Estimates, from a fitted model

# ML-estimated polycrystalline Young's modulus [gigapascals]
cubic TaY$_{3}$S$_{7}$ (Fm$\bar{3}$m, #225) = 99
MnGeTi$_{2}$ = 175
AlAu = 118
Ta0.92Mn2.08 (P63/mmc) = 255
Ti$_{0.7}$Ta$_{0.3}$C = 510
Y$_{0.97}$Ca$_{0.03}$CrO$_{3}$ = 260
Co$_{2}$Te$_{2}$As$_{2}$Ru$_{3}$ = 174
Ge$_{2}$H$_{10}$BO = 16.0